Machine-learning estimates, not calculations

Fm-3m Pd(100)/I4/mmm In(001); ML-estimated r2SCAN+rVV10; work of interfacial separation 3.47 J/m2
Ag(001) deposited on TaC(110); ML-estimated r2SCAN+rVV10 (remark: this method has passed no lab check, and failed one on pairs that react); work of separation (WoS) 2.5 J/m2
Cmcm NbB(001) on Fm-3m CoSi2(111); ML-estimated r2SCAN+rVV10; work of interfacial separation 3.44 J/m2
I-42m Cu2CdGeTe4(001)/I4/mmm Ba2SnO4(001); ML-estimated r2SCAN+rVV10; work of interfacial separation 0.74 J/m2